## S5Si2Sn [P-1, no. 2], Ca_Sn defect
ML-DD-RSH-CAM results
remark: further charges may be stable
acceptor ionization energy (0/1-): 2.6 eV

## As2BePtSe2Te2 [P1, no. 1], Be_Pt defect
ML-r²SCAN with HSE06 band edges results
remark: further charges may be stable
acceptor ionization energy (0/1-): 0.2 eV

## BeSiSbP [Cc], Cr on Si's site
ML-r²SCAN with HSE06 band edges results
remark: further charges may be stable
acceptor ionization energy (0/1-): 0.7 eV

## SeSr [Fm-3m, no. 225], As_Se defect
ML-r²SCAN+rVV10 with HSE06 band edges results
remark: further charges may be stable
acceptor ionization energy (0/1-): 1.3 eV

## CaH2 [Fm-3m], H vacancy
ML-HSE06 results
remark: further charges may be stable
acceptor ionization energy (0/1-): 3.5 eV

## Ga2O7Si2 [P2_1/c, no. 14], In_Ga defect
ML-r²SCAN with HSE06 band edges results
remark: further charges may be stable
acceptor ionization energy (0/1-): 5.5 eV

## ZnTiO3 [R-3], interstitial H
ML-HSE06 results
remark: further charges may be stable
acceptor ionization energy (0/1-): 4.3 eV

## InLaNa3Se6Y [Cm, no. 8], Co_In defect
ML-DD-RSH-CAM results
remark: further charges may be stable
acceptor ionization energy (0/1-): 0.5 eV

## BaGe7P10 [P1, no. 1], V_P defect
ML-DD-RSH-CAM results
remark: further charges may be stable
acceptor ionization energy (0/1-): 0.7 eV

## Al2As2Ga2O9 [Pbam, no. 55], Ge_As defect
ML-HSE06 results
remark: further charges may be stable
acceptor ionization energy (0/1-): 2.1 eV

## Ac2MoO6 [P2_12_12_1, no. 19], H_i defect
ML-HSE06 results
remark: further charges may be stable
acceptor ionization energy (0/1-): 3.9 eV

## As2Mg4O9 [P2_1/c, no. 14], V_Mg defect
ML-HSE06 results
remark: further charges may be stable
acceptor ionization energy (0/1-): 1.5 eV